Machine-learning estimates, not calculations

| Compound | Method | Remark | Work of separation [J/m^2] |
|---|---|---|---|
| Pb(001) on NaTaO3(010) (orthorhombic perovskite structure) | ML-predicted r2SCAN+rVV10 | this method failed a lab check: a work of adhesion's change between two substrates | 0.37 |
| P6/mmm TaB2(10-12) on Pn-3m Ag2O(100) | ML-predicted r2SCAN+rVV10 | this method failed a lab check: work of separation | 3.99 |
| AgScO2(01-12) with a CoSn2(101) overlayer | ML-predicted r2SCAN+rVV10 | this method failed a lab check: work of separation | 0.77 |
| PtAs2(100) with a RuSe2(100) overlayer | ML-predicted r2SCAN+rVV10 | - | 2 |
| trigonal Si3N4(10-10) with a CaZrO3(001) overlayer | ML-predicted r2SCAN+rVV10 | - | 4.01 |
| PtSn(10-10) with a TiAl(110) overlayer | ML-predicted r2SCAN+rVV10 | - | 2.45 |
| BaSe(100) with a Nb4AlC3(0001) overlayer | ML-predicted r2SCAN+rVV10 | this method failed a lab check: work of separation | 1.17 |
| MgCu2(100) with a PdTe2(0001) overlayer | ML-predicted r2SCAN+rVV10 | - | 1.73 |
| Sr2SnS4(100) with a PtGe2(110) overlayer | ML-predicted r2SCAN+rVV10 | this method failed a lab check: work of separation | 0.56 |
| AcH2(111) with a Zr2InN(0001) overlayer | ML-predicted r2SCAN+rVV10 | - | 1.91 |
| YGe3(010) with a Ta(110) overlayer | ML-predicted r2SCAN+rVV10 | - | 4.86 |
| P63/mmc Zn(10-10) on Fm-3m LiBr(100) | ML-predicted r2SCAN+rVV10 | this method failed a lab check: work of separation | 0.34 |
| Hf(10-10) with a Ta2Ni(101) overlayer | ML-predicted r2SCAN+rVV10 | - | 4.47 |
| Ce(001)/α-MoB-structured MoB(110) stack | ML-predicted r2SCAN+rVV10 | this method has passed no lab check, and failed one on pairs that react | 3.29 |
| Cr3C(010) with a MgAu(110) overlayer | ML-predicted r2SCAN+rVV10 | - | 3.29 |
| NdGa2(10-12) with a MnGa(001) overlayer | ML-predicted r2SCAN+rVV10 | - | 2.73 |
| ScGe(111) with a Nb5Se4(110) overlayer | ML-predicted r2SCAN+rVV10 | - | 1.29 |
| NiFe2O4(100) [spinel (110)] with a SrSnO3(001) overlayer | ML-predicted r2SCAN+rVV10 | - | 3.07 |
| CuAlSe2(103) with a Pt3Ge(101) overlayer | ML-predicted r2SCAN+rVV10 | this method failed a lab check: work of separation | 1.61 |
| ZnTe(100) with a NiSi(111) overlayer | ML-predicted r2SCAN+rVV10 | this method failed a lab check: work of separation | 1.36 |
| RuAl(110)/orthorhombic perovskite-structured LaInO3(100) stack | ML-predicted r2SCAN+rVV10 | this method failed a lab check: a work of adhesion's change between two substrates | 2.18 |
| TiAl(101)/TaN-terminated ε-Fe2N-structured Ta2N(−12−11) stack | ML-predicted r2SCAN+rVV10 | this method has passed no lab check, and failed one on pairs that react | 3.89 |
| Ti6O(0001) with a LuMg(110) overlayer | ML-predicted r2SCAN+rVV10 | - | 3.21 |
| MgCO3(10-14) with a MgTi2O5(001) overlayer | ML-predicted r2SCAN+rVV10 | - | 0.93 |